Surrogate-model predictions for real and hypothetical materials (not calculations):

1. Sr (strontium) in I4/mmm, single barium impurity atom: ML-DFT (r2SCAN) heat of solution with respect to the pure elemental solute 0.34 eV